According to ML-r²SCAN+rVV10 with HSE06 band edges, Pt3Sn(111) deposited on KMgF3(110) has an electron barrier of 3.9 eV.
According to ML-HSE, substitutional Ge on the P site (Ge_P) in ZnSiP2 in I-42d, #122 (remark: further charges may be stable) has a transition level above valence band (+1/0) of 0.2 eV.